Within ML-DD-r2SCANH with spin-orbit coupling, La3TlPH3O9 in C2/c is found to have a predicted band gap of 5.9 eV. Within ML-HSE, CaMgCoF6 in P-31c is found to have a predicted band gap of 5.3 eV. ordered Hg0.5Zn0.5S in P3m1 was studied in ML-HSE, where its predicted band gap equals 1.5 eV. Y4AuC2S in P-6m2 was studied in ML-HSE, where its predicted band gap equals 0.0 eV. NaH2As3O9 in P-1 was studied in ML-HSE, where its predicted band gap equals 5.1 eV. SrZrGe2O7 in P21/c was studied in ML-HSE, where its predicted band gap equals 5.7 eV. Within ML-HSE, Y3ScS6 in R-3 is found to have a predicted band gap of 3.4 eV. Bi(SO4)(OH) in P2_1/c was studied in ML-HSE, where its predicted band gap equals 5.5 eV. Within ML-HSE, V14Mo14O76Te in P1 is found to have a predicted band gap of 1.2 eV. Within ML-HSE, Rh3Au3Sb in R-3m is found to have a predicted band gap of 0.0 eV. CdGeTeO6 in P312 was studied in ML-HSE, where its predicted band gap equals 3.8 eV. Si10H10F6O in P-1 was studied in ML-HSE, where its predicted band gap equals 3.5 eV. Within ML-HSE, Ag2Rh3IrSb4 in P-4m2 is found to have a predicted band gap of 0.0 eV. Within ML-HSE06+D3, MgBeTi2N4 in I-4 is found to have a predicted band gap of 3.2 eV. ordered Sn0.5Ge0.5Se0.125S0.875 in P2_1 was studied in ML-HSE06+D3, where its predicted band gap equals 1.4 eV. InSbO3 in R-3 was studied in ML-HSE, where its predicted band gap equals 3.8 eV. Within ML-HSE, CaRhSiN in P4/nmm is found to have a predicted band gap of 0.0 eV. Within ML-HSE, KLaP4O12 in Pmc2_1 is found to have a predicted band gap of 7.5 eV. AcRhH6 in R-3m was studied in ML-HSE, where its predicted band gap equals 3.1 eV. Within ML-HSE, KGd(SeO4)2 in P-3m1 is found to have a predicted band gap of 6.0 eV. Cs4AsCl3 in P21 was studied in ML-HSE, where its predicted band gap equals 1.5 eV. NbCuAg7In in Cm was studied in ML-HSE, where its predicted band gap equals 0.0 eV. Within ML-HSE, KBaNpO4 in I4mm is found to have a predicted band gap of 2.8 eV. Within ML-HSE, ordered Ba0.5Sr0.5MoO3 in I4/mmm is found to have a predicted band gap of 0.2 eV. Within ML-HSE, H2Ge2C2O in P-3m1 is found to have a predicted band gap of 3.6 eV. Cs2BeGeTe4 in Cc was studied in ML-HSE, where its predicted band gap equals 1.4 eV. MgTiRuSi in F-43m was studied in ML-HSE, where its predicted band gap equals 1.4 eV. Within ML-HSE, NaCaCeBr6 in P4_2nm is found to have a predicted band gap of 4.5 eV. ordered In0.25Al0.75S in P6_3/mmc was studied in ML-HSE, where its predicted band gap equals 2.1 eV. Li2(NH3)8Se2 in P-1 was studied in ML-HSE, where its predicted band gap equals 3.7 eV. Within ML-HSE, InSnMoO6 in P4_2nm is found to have a predicted band gap of 2.3 eV. Within ML-HSE, Sr3CaNb6PtO20 in Pca21 is found to have a predicted band gap of 2.4 eV.